Estimates for ideal, clean interfaces

P4/mmm FeNi(101)/Pbcn Mo₂C(111) was studied in ML-estimated r2SCAN+rVV10, where its work of separation equals 3.6 J/m².